Machine-learning estimates, not calculations

## film of titanium ditelluride (0001) (P-3m1) on NbRh3 (100) (Pm-3m)
estimated r2SCAN+rVV10 results
work of separation: 2 J m⁻²

## I4/mmm Cs2HgO2(001) on Pm-3m KHgF3(100)
estimated r2SCAN+rVV10 results
work of separation: 1.3 J m⁻²

## film of tantalum (111) (Im-3m) on Gd3BiO3 (100) (C2/m)
estimated r2SCAN+rVV10 results
remark: this method failed a lab check: work of separation
work of separation: 3 J m⁻²

## film of palladium (110) (Fm-3m) on Pd3Sn (100) (Pm-3m)
estimated r2SCAN+rVV10 results
work of separation: 3.2 J m⁻²

## film of iridium (111) (Fm-3m) on vanadium (111) (Im-3m)
estimated r2SCAN+rVV10 results
work of separation: 6.1 J m⁻²

## film of Ni3Sn4 (001) (C2/m) on CuAu (101) (P4/mmm)
estimated r2SCAN+rVV10 results
work of separation: 2.2 J m⁻²

## P4/mbm V3B2(110) on Fm-3m Au(110)
estimated r2SCAN+rVV10 results
work of separation: 4.4 J m⁻²

## Al(001) on SiO2(111) (α-cristobalite structure)
estimated r2SCAN+rVV10 results
remark: this method failed a lab check: a work of adhesion's change between two substrates
work of separation: 0.7 J m⁻²

## P63/mmc Ho(10-10) on I4/mmm TiGa3(101)
estimated r2SCAN+rVV10 results
work of separation: 3.1 J m⁻²

## scandium (0001)/Sc-ended scandium diboride (11−21) interface
estimated r2SCAN+rVV10 results
remark: this method has passed no lab check, and failed one on pairs that react
work of separation: 2.4 J m⁻²

## film of boron nitride (0001) (P6_3/mmc) on silver thioarsenite (11-20) (R3c)
estimated r2SCAN+rVV10 results
work of separation: 0.3 J m⁻²

## film of scandium diboride (11-20) (P6/mmm) on bismuth vanadate (010) (C2/c)
estimated r2SCAN+rVV10 results
remark: this method failed a lab check: work of separation
work of separation: 2.8 J m⁻²

## AgMg (110)/titanium nitride (110) interface
estimated r2SCAN+rVV10 results
remark: this method has passed no lab check, and failed one on pairs that react
work of separation: 2.2 J m⁻²

## film of tantalum dioxide (100) (P4_2/mnm) on gold (110) (Fm-3m)
estimated r2SCAN+rVV10 results
work of separation: 0.8 J m⁻²

## film of bismuth oxybromide (001) (P4/nmm) on zinc sulfide (100) (F-43m)
estimated r2SCAN+rVV10 results
work of separation: 0.3 J m⁻²

## P-421m AgYTe2(001) on Fm-3m KCl(100)
estimated r2SCAN+rVV10 results
work of separation: 0.2 J m⁻²